Neural-network predictions for possibly hypothetical materials.

Within ML-r2SCAN+rVV10, IrMn$_3$Si$_8$ in R-3m is found to have a heat of formation of -0.2 eV/atom. MgSi2Hg3Te6Se2 in C2/c was studied in ML-DFT-r2SCAN, where its heat of formation equals -0.3 eV/atom. Within ML-r2SCAN+rVV10, NiBaCl$_4$ in C2/c is found to have a heat of formation of -1.9 eV/atom. HfCu$_2$CaO$_4$ in P2$_1$/m was studied in ML-DFT-r2SCAN, where its heat of formation equals -2.4 eV/atom.